Machine-learning estimates, not calculations

film of hexagonal LaCu2(10-11) on tetragonal NbAs(103) by ML-predicted r²SCAN+rVV10 -> separation work 2.23 J m⁻²
P63/mmc MnAs(10-10) on Pm-3m AuZn(110) by ML-predicted r²SCAN+rVV10 -> separation work 1.42 J m⁻²
R-3m Y2C(0001) on P42/mnm IrO2(100) by ML-predicted r²SCAN+rVV10 -> separation work 4.74 J m⁻²
Ni(111)/NiGe(011) stack by ML-predicted r²SCAN+rVV10 (remark: this method has passed no lab check, and failed one on pairs that react) -> ideal work of separation (W_sep) 3.11 J m⁻²
film of cubic YPt3(100) on hexagonal NbB2(11-20) by ML-predicted r²SCAN+rVV10 -> separation work 4.47 J m⁻²
film of MgCu2-type HfMo2(110) on cubic Laves phase LuIr2(110) by ML-predicted r²SCAN+rVV10 -> separation work 6.28 J m⁻²
Be(0001)/polar orthorhombic hafnia-structured HfO2(210) stack by ML-predicted r²SCAN+rVV10 (remark: this method failed a lab check: a work of adhesion's change between two substrates) -> ideal work of separation (W_sep) 1.2 J m⁻²
film of cubic ZrMo2(110) on cubic Laves phase LuIr2(110) by ML-predicted r²SCAN+rVV10 -> separation work 6.2 J m⁻²